## Cs$_{2}$ClF [P4/nmm]
ML-DFT-HSE06 results
estimated minimum direct band gap: 6.40 eV

## RaSr$_{2}$MgSi$_{2}$O$_{8}$ [P$\bar{3}$]
ML-DFT-HSE06 results
estimated minimum direct band gap: 6.82 eV

## spinel La$_{2}$CdSe$_{4}$
ML-r2SCAN+rVV10 results
estimated minimum direct band gap: 0.93 eV

## GeSb$_{2}$S$_{4}$ [R$\bar{3}$m]
ML-r2SCAN+rVV10 results
estimated minimum direct band gap: 0.60 eV

## Ag4Si2SnO8 [I-4m2]
ML-DFT-HSE06 results
estimated minimum direct band gap: 1.73 eV

## YBr$_{4}$ [C2/m]
ML-DFT-HSE06 results
estimated minimum direct band gap: 3.60 eV

## AsPO$_{5}$ [P2$_{1}$2$_{1}$2$_{1}$]
ML-r2SCAN+rVV10 results
estimated minimum direct band gap: 3.32 eV

## B$_{9}$H$_{14}$O$_{5}$ [P2$_{1}$]
ML-r2SCAN+rVV10 results
estimated minimum direct band gap: 4.86 eV

## C$_{13}$H$_{10}$ClSbO$_{3}$S [P$\bar{1}$]
ML-DFT-HSE06 results
estimated minimum direct band gap: 3.92 eV

## RbDyS2 [P63/mmc]
ML-DFT-r2SCAN results
remark: 4f levels left out
estimated minimum direct band gap: 3.36 eV

## SiPS [Pnna]
ML-DFT-HSE06 results
estimated minimum direct band gap: 3.23 eV

## Zn2MnO4(RuO3) [P21]
ML-DFT-HSE06 results
estimated minimum direct band gap: 1.62 eV

## Cs3TlCe2S6 [C2/m]
ML-DFT-HSE06 results
estimated minimum direct band gap: 1.35 eV

## Rb$_{2}$Ag$_{2}$ThSe$_{4}$ [C2/m]
ML-r2SCAN+rVV10 results
estimated minimum direct band gap: 1.59 eV

## Ba$_{2}$AgO$_{2}$Cl [R$\bar{3}$m]
ML-r2SCAN+rVV10 results
estimated minimum direct band gap: 3.18 eV

## LiGaSn [F-43m]
ML-DFT-HSE06 results
estimated minimum direct band gap: 0.81 eV

## Sb$_{9}$As$_{12}$W$_{6}$Se$_{2}$S [C2]
ML-r2SCAN+rVV10 results
estimated minimum direct band gap: 0.50 eV

## KHf$_{2}$(AsO$_{4}$)$_{3}$ [R$\bar{3}$c]
ML-DFT-r2SCAN results
estimated minimum direct band gap: 5.28 eV

## HfP2O7 [Pnnm]
ML-DFT-HSE06 results
estimated minimum direct band gap: 6.90 eV

## Zn3Si4NiBi8O24 [P21]
ML-r2SCAN+rVV10 results
estimated minimum direct band gap: 2.59 eV

## La4Ti11Ge5CO36 [P-1]
ML-r2SCANh results
estimated minimum direct band gap: 3.56 eV

## Li$_{2}$CaGeF$_{8}$ [I$\bar{4}$]
ML-DFT-HSE06 results
estimated minimum direct band gap: 8.70 eV

## Rb$_{2}$TiTe$_{3}$ [Cmcm]
ML-DFT-HSE06 results
estimated minimum direct band gap: 1.01 eV

## AlCl₄ [No. 12]
ML-DFT-HSE06 results
estimated minimum direct band gap: 4.78 eV